Properties predicted by machine learning (not calculations)

We ran ML-r²SCAN on the (100) face of Ba6Mg4V4TeO23 in P-1, #2 (from the bulk band edges) and found that its VBM depth below vacuum is 5.95 eV.
We ran ML-r²SCAN on CaFe3Co2 in P6/mmm and found that its plasma energy is 4.44 eV.
When the Cl_{O} defect in scandium tantalate in P2/c, #13 is calculated with ML-r2SCAN with HSE06 band edges (remark: further charges may be stable), the (0/-) charge transition level above the VBM is 4.96 eV.
When cubic CdTe(110) grown on hexagonal WSe2(0001) is calculated with ML-r2SCAN+rVV10 with HSE06 band edges, the valence-band edge of CdTe above that of WSe2 is -0.35 eV.